Throughout this document, values are a machine-learned model's estimates of what the named functional would produce, not calculations or measurements. Some random noise has been added.

With estimated HSE06, the neutral complex binding energy for a single W atom replacing Hf and one Cu atom in place of a host Si atom side by side in HfSiO4 is 2.7 eV.
For the Pt_Si substitutional defect in the first coordination shell of Te at a site normally held by N in β-Si3N4 (remark: all defects neutral), the pair binding energy expected from estimated HSE06 is 6.1 eV.
Method: estimated HSE06; property: neutral binding energy (referenced to the two isolated neutral defects, positive if pairing is favoured); structure: Ge occupying one B site and the Cr_i defect side by side in BAs (F-43m); value: about -0.1 eV.
The estimated HSE06 prediction for the binding energy (separated minus paired, all defects neutral) of the nearest-neighbour configuration of H occupying one C site and one Ta atom in place of a host Si atom in 4H-SiC is 3.4 eV.
Using estimated HSE06, we find that the binding energy (neutral pair relative to its separate neutral parts, positive if bound) for zinc-blende GaSb containing a single S atom replacing Sb and a single As atom replacing Ga as nearest neighbours is 0.7 eV.
Modelling the 1NN complex of the Sn_Ga substitutional defect with the Ag_Ga substitutional defect in wurtzite GaN with estimated HSE06, one finds that the binding energy (separated minus paired, all defects neutral) is 2.81 eV.
In the estimated HSE06 description of one W atom in an interstitial position next to Zr at an interstitial site in InGaAs2 (P-4m2) (remark: all defects neutral), the defect-pair binding energy is about 1.7 eV.
For the defect-pair binding energy of the Ti_Ca substitutional defect as a nearest neighbour of F at an interstitial site in CaF2 (Fm-3m) (remark: all defects neutral), estimated HSE06 yields 7.67 eV.
System: Cl on the O sublattice in the first coordination shell of Al substituting for In in bixbyite In2O3 (remark: all defects neutral); functional: estimated HSE06; pairwise binding energy: 0.8 eV.
The pairing energy (isolated neutral defects minus neutral pair, positive if bound) that estimated HSE06 assigns to the 1NN complex of a single Cd atom replacing Be with Sb occupying one Be site in wurtzite BeO is 1.0 eV.
Estimated HSE06 | a single P atom replacing Ce and the Bi-on-O substitution on neighbouring sites in fluorite CeO2 | complex binding energy (sum of the two neutral formation energies minus that of the neutral pair) | 6.2 eV
[estimated HSE06] The neutral-state binding energy for Pt on the Hf sublattice adjacent to H at a site normally held by O in Hf0.5Zr0.5O2 in hafnia's polar orthorhombic form, with Hf and Zr in alternate (001) planes is 1.3 eV.
Here the defect-defect binding energy for the Cd_In substitutional defect paired with Sb substituting for P at nearest-neighbour distance in InP (remark: all defects neutral) is given by estimated HSE06 as 0.40 eV.
In the estimated HSE06 description of a pair of adjacent defects in hafnon, HfSiO4 comprising Y on the Si sublattice and an empty Si lattice site, the pairing energy (isolated neutral defects minus neutral pair, positive if bound) is about 0.5 eV.
As for the nearest-neighbour configuration of Cl at an interstitial site and an interstitial Co atom in 3C-SiC, the pair binding strength (energy by which the neutral pair lies below its separate neutral constituents) with estimated HSE06 comes out at about 2.1 eV.
The defect-pair binding energy (all species neutral, positive for attraction) that estimated HSE06 assigns to C at a site normally held by P and one Pd atom in an interstitial position side by side in zinc-blende InP is about 0.98 eV.
Within estimated HSE06, the pairwise binding energy for the V_Al defect paired with Bi occupying one As site at nearest-neighbour distance in AlAs (remark: all defects neutral) comes to about 0.91 eV.
Result for Mg occupying one Ga site and the Na interstitial in adjacent positions in the zinc-blende GaP lattice, estimated HSE06 level, binding energy (neutral pair relative to its separate neutral parts, positive if bound): about 2.4 eV.
